| Compound | Symmetry | System | Method | Remark | Result |
|---|---|---|---|---|---|
| InAlAs (18.75% In)/In0.3125Al0.6875As0.5625Sb0.4375, pseudomorphic on In0.46Al0.54As(001) | - | - | ML-HSE06 with spin–orbit coupling | this method failed a lab check | conduction band offset ΔEc (positive if lower in the first layer) 0.2 eV |
| scandium nitride | F-43m, No. 216 | Sc vacancy (VSc), growth conditions most conducive to defect formation | ML-r2SCAN with HSE06 band edges | further charges may be stable | defect formation enthalpy with the Fermi energy at midgap 6.3 eV |
| intermetallic Sc5VCo6 | Cmmm, No. 65 | - | ML-r²SCAN | - | incompressibility 112 GPa |
| copper chromium selenophosphate(021) slab | C2, No. 5 | - | ML-r²SCAN | - | VBM depth below vacuum 5.4 eV |
| strontium gold germanide (SrAuGe3) | I4mm, No. 107 | - | ML-r²SCAN | - | incompressibility 72 GPa |
| phosphorene monolayer contacted by Zr (10-10) | - | - | ML-r2SCAN+rVV10 | - | unrelaxed W_sep 6.0 J/m² |
| magnesium mercury cadmium selenide (MgHg2CdSe4) | I-42m, No. 121 | K in an interstitial position (K_i) | an ML model of the study of a defect (r2SCAN+rVV10, against HSE06's band edges) | further charges may be stable | defect formation energy at mid-gap under the most favorable growth conditions 1.0 eV |
| radium calcium hydride (RaCaH4) | Pnma, No. 62 | (112) surface plane | ML-r²SCAN | - | E_surf 0.4 J/m² |